Compound, Symmetry, Theory, Result
LiDy2Rh2(211) surface, Immm, ML-r2SCAN meta-GGA, work function φ 3.19 eV
Ba4Al2Si2O11, C2, ML-r2SCAN meta-GGA, ion-clamped dielectric constant 3.19
Na(110) in contact with thortveitite-type Sc2Si2O7(110), -, ML-r2SCAN+rVV10 with HSE06 band edges, ΦBn 0.92 eV
ML MoSi2N4 in contact with Pt3Sn(111), -, ML-r2SCAN+rVV10, work per unit area to rigidly separate the interface 0.47 J/m2